Estimates, from a fitted model

# ML-estimated characteristic Debye temperature [K]; ML-estimated coefficient of linear thermal expansion [10⁻⁶ K⁻¹]; ML-estimated Young's modulus [GPa]
InRuTi2: 346, 10.6, 160
C2NbSb2Zr3: 381, 9.2, 200
DyIr2B2: 265, 6.9, 150
HfNi1.8Co0.2CP: 387, 9.4, 240
TaAl2: 417, 9.5, 220
Cu9Pb4: 212, 20.9, 80